Estimated by a model fitted to DFT

ML-r2SCAN+rVV10 gives trigonal Ti₃O(10-10) on cubic Ir(100) a W_sep of 5.8 J m-2. ML-r2SCAN+rVV10 gives tetragonal NbIr(110) on orthorhombic NiSi(001) a W_sep of 4.3 J m-2. ML-r2SCAN+rVV10 gives tetragonal TiAl₃(001) on cubic ScPd₃(100) a W_sep of 5.2 J m-2. ML-r2SCAN+rVV10 gives Pm-3m BaNbO3(111) on Fm-3m Cu(111) a W_sep of 2.4 J m-2. ML-r2SCAN+rVV10 gives rhombohedral PtCoO₂(11-20) on hexagonal Mo₂GaC(10-12) a W_sep of 2.8 J m-2. ML-r2SCAN+rVV10 gives Pm-3m ZrRu(111) on Pnma CaTiO3(010) (remark: this method failed a lab check: work of separation) a W_sep of 2.4 J m-2. ML-r2SCAN+rVV10 predicts that trigonal Ti₆O(10-10) on orthorhombic Nb₃B₄(001) has a W_sep of 4.3 J m-2. ML-r2SCAN+rVV10 gives cubic LaPd₃(100) on tetragonal Ta₂Ni(110) a W_sep of 4.5 J m-2. ML-r2SCAN+rVV10 predicts that cubic YbIn(100) on tetragonal Mn₂Au(001) has a W_sep of 2.6 J m-2. ML-r2SCAN+rVV10 gives hexagonal Zr(10-10) on hexagonal ZnO(10-10) (remark: this method failed a lab check: work of separation) a W_sep of 3.5 J m-2. ML-r2SCAN+rVV10 gives cubic K(100) on cubic NaBr(100) (remark: this method failed a lab check: work of separation) a W_sep of 0.2 J m-2. ML-r2SCAN+rVV10 predicts that cubic Cu(100) on cubic PrN(100) (remark: this method failed a lab check: work of separation) has a W_sep of 1.6 J m-2. ML-r2SCAN+rVV10 predicts that P63/mmc Cd(10-10) on Fm-3m Ir2P(110) has a W_sep of 2.4 J m-2. ML-r2SCAN+rVV10 predicts that cubic ZrMo₂(100) on hexagonal Sr(0001) has a W_sep of 2.1 J m-2. ML-r2SCAN+rVV10 predicts that cubic BaS(100) on cubic Na₂S(110) has a W_sep of 0.7 J m-2. ML-r2SCAN+rVV10 predicts that hexagonal MoC(10-10) on cubic NdMg₂(110) has a W_sep of 3.2 J m-2. ML-r2SCAN+rVV10 gives cubic Mo₃Si(111) on cubic RhSi(111) a W_sep of 5.1 J m-2. ML-r2SCAN+rVV10 predicts that cubic Pd(111) on cubic AlAs(100) (remark: this method failed a lab check: work of separation) has a W_sep of 3.2 J m-2. ML-r2SCAN+rVV10 gives cubic Ni(110) on cubic ScAl₃(100) a W_sep of 4.3 J m-2. ML-r2SCAN+rVV10 predicts that cubic Cs₂GeF₆(111) on hexagonal ZnO(10-10) has a W_sep of 0.5 J m-2. ML-r2SCAN+rVV10 gives cubic TaN(100) on orthorhombic Fe₃Al₂Si₄(001) a W_sep of 3.2 J m-2. ML-r2SCAN+rVV10 gives tetragonal Ta₃B₂(100) on tetragonal RbN₃(100) (remark: this method failed a lab check: work of separation) a W_sep of 1.2 J m-2. ML-r2SCAN+rVV10 predicts that cubic CaO(100) on cubic KBr(100) has a W_sep of 0.3 J m-2. ML-r2SCAN+rVV10 predicts that cubic CrN(100) on tetragonal SrHCl(001) has a W_sep of 0.5 J m-2.